Calculated results with some random noise added

approximate HSE06 predicts that Sn substituting for Ga with substitutional Cu on the Ga site as its nearest neighbour in zinc-blende GaAs has a 0/-1 level relative to the VBM of 0.43 eV.

approximate HSE06 predicts that hafnium in place of one gallium atom paired with zinc in place of one gallium atom in β-Ga2O3 has a E_B (neutral) of 3.68 eV.

approximate HSE06 gives a vacancy left by a missing N atom with P substituting for N as its nearest neighbour in wurtzite GaN a binding energy, neutral complex from neutral partners of 1.09 eV.

approximate HSE06 predicts that the nearest-neighbour pair of an interstitial H atom and a vacancy left by a missing O atom in wurtzite ZnO (remark: the atom fills the vacancy) has a Fermi-level-dependent binding energy at mid-gap of -0.15 eV.

approximate HSE06 gives migration of interstitial Be in LiTaO3 (R3c) (rhombohedral, charge +2) an activation energy for migration (within the (0 0 1) plane) of 0.67 eV.

approximate HSE06 predicts that a C interstitial beside Zn in place of one Si atom in diamond cubic Si (Fd-3m) (remark: Zn_Si–C_i can rearrange into a lower defect) has a charge-conserving binding energy for Zn_Si(-2) + C_i(0) → Zn_Si–C_i(-2) of 0.75 eV.

approximate HSE06 gives the O_N-V_Al pair in wurtzite AlN (P63mc) a (+1/0) level measured from the valence band maximum of 1.28 eV.

approximate HSE06 gives an interstitial F atom and B at a site normally held by Si side by side in 4H-SiC (remark: B_Si–F_i can rearrange into a lower defect) a binding energy at E_F = the conduction band's bottom of -0.4 eV.

approximate HSE06 predicts that the Ga_Hf-Y_Hf complex in HfZrO4 (Pc) (an ordered alloy) (remark: the host may rearrange around Ga_Hf–Y_Hf(+2); the host may rearrange around Ga_Hf(+1); the host may rearrange around Y_Hf(+1)) has a binding energy when E_F lies at the host's own trapped hole's level of 0.94 eV.

approximate HSE06 predicts that an empty Si lattice site and a vacancy left by a missing O atom on neighbouring sites in HfSiO4 (I41/amd) (remark: v_O–v_Si(+2) can rearrange into a lower defect; the host may rearrange around v_O–v_Si(+2); v_O–v_Si can rearrange into a lower defect; v_Si(0) can rearrange into a lower defect; v_Si can rearrange into a lower defect) has a pair binding energy at total charge +2 of 3.59 eV.

approximate HSE06 gives the Cd_In-Zn_In complex in zinc-blende InP (remark: the host may rearrange around Cd_In–Zn_In(0)) a binding energy (positive if they attract) (between neutral defects) of -0.4 eV.

approximate HSE06 gives mobile interstitial Ru with charge +2 in α-Al2O3 (remark: At the highest saddle the closed shell isn't the lowest electronic state) an activation energy for migration (along [0 0 1]) of 5.16 eV.

approximate HSE06 gives the Al_Ti-V_Sr complex in tetragonal SrTiO3 (I4/mcm) (remark: sensitive to the host's soft mode; the perfect host can distort, which the reference lacks) a binding energy with the Fermi level at mid-gap of -0.2 eV.

approximate HSE06 predicts that a single Al atom replacing Hf as a nearest neighbour of a single Al atom replacing Hf in monoclinic HfO2 (P21/c) has a E(0/-2) − E_VBM of 1.37 eV.

approximate HSE06 predicts that the interstitial As atom carrying total charge -1 in GeO2 (α-quartz) has an energy barrier for diffusion (excluding formation) (at least along [0 0 1]) of 1.35 eV.

approximate HSE06 gives O at a site normally held by F directly beside substitutional O on the F site in CaF2 (Fm-3m) a position of the 0/-2 level above the VBM of 5.67 eV.

approximate HSE06 gives Si on Ga's site next to a vacancy of In in In0.5Ga0.5As, with In and Ga in alternate (001) planes (the real alloy is mostly random) (remark: Si_Ga–v_In(-1) can rearrange into a lower defect; Si_Ga–v_In can rearrange into a lower defect) a 0/-1 level relative to the VBM of 0.38 eV.

approximate HSE06 predicts that Mg on Al's site next to N on O's site in rhombohedral LaAlO3 (R-3c) has a binding energy (positive if they attract) (Mg_Al(-1) + N_O(+3) → Mg_Al–N_O(+2)) of 0.54 eV.

approximate HSE06 gives hafnium on the zirconium site paired with lanthanum on the zirconium site in monoclinic ZrO2 a binding energy (positive if they attract) (between neutral defects) of -0.36 eV.

approximate HSE06 predicts that Mo at a site normally held by W in the first coordination shell of one C atom in place of a host S atom in bulk 2H-WS2 has an equilibrium binding energy at mid-gap of -0.01 eV.

approximate r2SCAN predicts that Fe interstitial with charge 0 in Ge (diamond-cubic, unpaired electrons: 2) (remark: The search reached its limit of time before it had tried every likely hop, so a lower path is likelier than usual; By the program's test, r2SCAN's top is a crossing of two electronic states, and not a smooth saddle) has an energy barrier for diffusion (excluding formation) (in all three dimensions) of 0.27 eV.

approximate HSE06 gives Ga on Sn's site next to Ga on Sn's site in alpha-SnO a binding energy (positive if they attract) (Ga_Sn(0) + Ga_Sn(0) → Ga_Sn–Ga_Sn(0)) of 0.36 eV.

approximate HSE06 predicts that one Ge atom in place of a host Si atom immediately neighbouring Al at a site normally held by Si in α-quartz SiO2 has a fixed-charge binding energy (q = +1) of 0.29 eV.

approximate HSE06 predicts that the nearest-neighbour configuration of Cd occupying one Ga site and one Mg atom in place of a host Ga atom in zinc-blende GaP has a transition level above valence band (-1/-2) of 0.87 eV.

approximate HSE06 gives As_int^+1 in ZnS (F-43m) (zinc-blende) a kinetic barrier to long-range diffusion (in all three dimensions) of 0.5 eV.

approximate r2SCAN gives tin hopping via vacancies in BN (F-43m) (zinc-blende, on B's site, paired with a vacancy of B, charge -2) a hopping barrier for long-range diffusion (in all three dimensions) of 3.96 eV.

approximate r2SCAN predicts that Re_W–V_W pair in W (bcc) (remark: The final single points moved r2SCAN's barrier by +0.27 eV, so it depends on the k-points, or on which electronic state a run finds) has a kinetic barrier to long-range diffusion (in all three dimensions) of 2.12 eV.

approximate HSE06 predicts that P replacing a S atom paired with a vacancy on the Mo site in 2H-MoS2 (remark: P_S–v_Mo(-3) may not be converged; P_S–v_Mo can rearrange into a lower defect) has a binding energy (positive if they attract) (P_S(-1) + v_Mo(-2) → P_S–v_Mo(-3)) of 0.37 eV.

approximate r2SCAN gives Si interstitial, q = 0 in La2O3 (hexagonal) a migration energy (within the (0 0 1) plane) of 1.38 eV.

approximate HSE06 gives migration of interstitial nitrogen in SiGe (F-43m) (ordered zinc-blende, charge -1) a migration barrier (in all three dimensions) of 1.03 eV.

approximate r2SCAN predicts that B migration by the interstitial mechanism in Si3N4 (P63/m) (β-phase, charge +1) has a migration energy (along [0 0 1]) of 0.84 eV.